Surrogate-model predictions for known or invented materials (not first-principles results):

With ML-r2SCAN with hybrid band edges, we obtain for a GaSb channel with an a-Cu₀.₈Ta₀.₂O₁.₁₁N₀.₁₂ dielectric (remark: a learned potential made the glass; this method failed a lab check) a CBO (insulator − the semiconductor) of 1.15 eV.

Calculations on MgRb₂S₂ (Ibam, #72) with ML-r2SCAN+rVV10 yield an electron effective mass of 0.31 m_e.

With ML-r2SCAN+rVV10 with HSE06 band edges, we obtain for HfH₂(101) on MoSe₂(0001) (remark: this method failed a lab check) an n-type Schottky barrier height of 0.41 eV.

With an ML model of a dielectric-dependent hybrid with spin–orbit coupling, we obtain for the LaScO₃/La₀.₅Bi₀.₅LuO₃ heterojunction (substrate: BaSnO₃(001)) (remark: this method failed a lab check) a VBO (first layer − the second layer) of -0.88 eV.

Calculations on amorphous Ti76La24 oxide with ML-r2SCAN+rVV10 (remark: a learned potential made the glass) yield a material density of 4.65 g/cm³.

With ML-DFT-HSE06, we obtain for an oxygen-site vacancy (VO) in Ba₃O₆SnZr (R3̄c, #167) (remark: further charges may be stable) a (0/+) level relative to the valence band maximum of 1.79 eV.

Calculations on Nb2V4O13 (C2/m) with ML-DFT-r2SCAN yield a bulk modulus B0 of 166 GPa.

Calculations on substitutional hydrogen on the oxygen site (HO) in Ag₂SeO₃ (silver selenite) (P2₁/c, #14) with ML-DFT-HSE06 (remark: further charges may be stable) yield a (0/+) level relative to the valence band maximum of 1.78 eV.